Note: every value here is a machine-learned estimate of the named method's result; none was calculated or measured. Some random noise has been added.

Here the best-site segregation energy for an interface between TiNiGa and Ge (110) containing an interstitial Ag atom (remark: an idealized interface) is given by ML-estimated r2SCAN meta-GGA as -1.9 eV.
If ML-estimated r2SCAN meta-GGA is used for Re (0001) in contact with MoO2 (-101) across an interface containing 8.6 atoms/nm² of Mn (remark: not checked against measurements), the resulting relaxed work of separation (impurity left on the energetically preferred surface) is 2.6 J m⁻².
Question: For substitutional Te at the Si (001) face beneath a layer of AuSn (remark: an idealized interface), what is the segregation energy (best interface site versus semiconductor bulk, negative values favour pile-up) in ML-estimated r2SCAN meta-GGA? Answer: about -2.08 eV.
According to ML-estimated HSE06 hybrid DFT, the binding energy (positive if they attract) (between neutral defects) for the As_O–Li_i complex in rhombohedral perovskite LaAlO3 equals about 3.69 eV.
With the ML-estimated HSE06 hybrid DFT functional, the binding energy (neutral pair from neutral constituents, energy released on pairing) for a nearest-neighbor Cl(i)–C(i) pair in cubic ZnTe works out to about 1.7 eV.
[ML-estimated r2SCAN meta-GGA] The relaxed adhesion energy (work per area to split the interface, minimized over which surface keeps the impurity) for Au (001) in contact with TaB (101) across an interface containing 12.7 O atoms per square nanometre (remark: not checked against measurements) is 0.08 J m⁻².
Based on ML-estimated r2SCAN meta-GGA, the work of separation after relaxation for the W (110)/V-ended V3Si (001) junction incorporating 2.3 atoms of B per square nanometre (remark: not checked against measurements) is estimated at about 4.3 J m⁻².
The association energy (energy released on pairing) for neutral pair from neutral constituents for a pair made of a gold atom occupying a silicon lattice site and a zirconium atom occupying a germanium lattice site (Au_Si–Zr_Ge) in zinc-blende SiGe (No. 216, ordered mixed crystal), according to ML-estimated HSE06 hybrid DFT, is 1.1 eV.
Next is the In_Sn–Mg_Sn complex in α-SnO (P4/nmm, tetragonal), where ML-estimated HSE06 hybrid DFT puts the association energy (positive = bound) for neutral defects at 0.01 eV.
